A fitted model's guesses for known or invented materials (not simulated directly)

Q: What does ML-r2SCAN meta-GGA give for a-(SiO2)0.522(SrO)0.391(Y2O3)0.087 (remark: a learned potential made the glass)?
A: The formation energy is -3.25 eV/atom.

Q: What does ML-r2SCAN meta-GGA give for a-Si0.69Al0.27La0.04O0.981N0.576 (remark: a learned potential made the glass)?
A: The formation energy is -2.23 eV/atom.

Task: estimate the ML-r2SCAN+D3 result for a-Ga8Ge34Si8Te50 (at.%) (remark: a learned potential made the glass).
Answer: formation energy 0.01 eV/atom

Task: estimate the ML-r2SCAN+D3 result for Ga72Si9As7Sb12 metallic glass (at.%) (remark: a learned potential made the glass).
Answer: formation energy -0.35 eV/atom